Surrogate-model predictions

## bulk hexagonal BN, Al on the B site next to W on the B site
ML-HSE06 results
binding energy (positive if they attract) (Al_B(0) + W_B(+1) → Al_B–W_B(+1)): 0.45 eV